A dilute Ge dopant in face-centered cubic gold was studied in ML-DFT (r2SCAN), where its dissolution energy from the elemental solute equals 0.65 eV.